# Neural-network predictions (not simulated directly)

With ML-r²SCAN, we obtain for the scandium germanide Sc5Ge4 [Pnma, no. 62] a N(EF) of 0.486 per eV per atom.

Calculations on Zr2CrPd9 intermetallic [P-4m2, no. 115] with ML-r²SCAN yield a N(EF) of 0.414 per eV per atom.

Calculations on SrZnIn intermetallic [C2/m, no. 12] with ML-r²SCAN+rVV10 yield a N(EF) of 0.462 per eV per atom.

With ML-r²SCAN, we obtain for Pt12B [I4/mmm] a N(EF) of 1.27 per eV per atom.

With ML-r²SCAN, we obtain for the lanthanum yttrium telluride La3Y2Te2 [C2/m, no. 12] a N(EF) of 0.74 per eV per atom.

Calculations on Ag2AlGeSc4 [P4/mmm, no. 123] with ML-r²SCAN yield a N(EF) of 0.63 per eV per atom.

With ML-r²SCAN, we obtain for Mn3Cu4Al intermetallic [Pmmm, no. 47] a N(EF) of 0.397 per eV per atom.

With ML-r²SCAN, we obtain for Ti2Pd5Ir intermetallic [Pbam, no. 55] a N(EF) of 0.432 per eV per atom.